These calculated values have been blurred a little, so none is exact

1. ZnTe (space group F-43m), N on Te's site next to interstitial H: approximate HSE06 hybrid DFT pair binding energy (Fermi level at the valence band maximum, positive = bound) 2.31 eV
2. C (space group Fd-3m), N on C's site next to S on C's site: approximate HSE06 hybrid DFT pair binding energy (N(C)^{×} + S(C)^{•} ⇌ (N(C)-S(C))^{•}, positive = bound) 3.19 eV
3. 4H-silicon carbide, nearest-neighbor Al(Si)–P(C) pair: approximate HSE06 hybrid DFT pair binding energy (neutral pair from neutral constituents, positive = bound) 3.47 eV
4. gallium nitride (GaN), nearest-neighbor Be(Ga)–Mg(Ga) pair: approximate HSE06 hybrid DFT (remark: the host may rearrange around Be_Ga–Mg_Ga(+1)) pair binding energy (Be(Ga)^{×} + Mg(Ga)^{×} + h⁺ ⇌ (Be(Ga)-Mg(Ga))^{•}, positive = bound) 0.66 eV